Machine-learning estimates (not first-principles results)

When Zn2MgLa4 (R-3m, rhombohedral) is calculated with ML-DFT (r2SCAN), the ρ(300 K) is 145 uOhm cm.
When amorphous Ag47Ga39Ge14 oxide is calculated with ML-r2SCAN+rVV10 (remark: a learned potential made the glass), the gravimetric density is 6.1 g/cm³.
We ran ML-hybrid DFT (HSE06) on a substitutional silver impurity at the lithium site (AgLi) in LiNa2P (P6_3/mmc, hexagonal) (remark: further charges may be stable) and found that its acceptor ionization energy (−/0) is 1.7 eV.
We ran ML-r2SCAN with HSE06's shift on Zr0.88Hf0.12O0.41N1.06 glass (remark: a learned potential made the glass; this method failed a lab check) and found that its estimated Tauc optical gap is 2.7 eV.
When a vacant lutetium site (VLu) in LuNaK2F6 (Fm-3m, cubic) is calculated with ML-hybrid DFT (HSE06) (remark: further charges may be stable), the trap level Et − Ev (0/+) is 1.2 eV.
We ran ML-hybrid DFT (HSE06) on MgClN2 (Pna2_1, orthorhombic) and found that its estimated band gap is 4.5 eV.
When FeRh3 (P-4m2, tetragonal) is calculated with ML-DFT (r2SCAN), the mean linear CTE at 300 K is 9 ppm/K.
We ran ML-DD-RSH-CAM on a substitutional silicon impurity at the gallium site (SiGa) in AlGa2N3 (Imm2, orthorhombic) (remark: further charges may be stable) and found that its trap level Et − Ev (0/+) is 4.3 eV.
When W2Pt3Ir6Fe (P2, monoclinic) is calculated with ML-DFT (r2SCAN), the ρ(300 K) is 38 uOhm cm.
When Au24Ag6ScY2 (C2/m, monoclinic) is calculated with ML-DFT (r2SCAN), the E_f is -0.3 eV per atom.
When ScAlO3(100) on fcc Co(110) is calculated with ML-r2SCAN+rVV10 (remark: this method failed a lab check), the work of separation is 1.9 J/m^2.
We ran ML-r2SCAN+rVV10 on Al3SbSe6 (Cm, monoclinic) and found that its estimated band gap is 2.1 eV.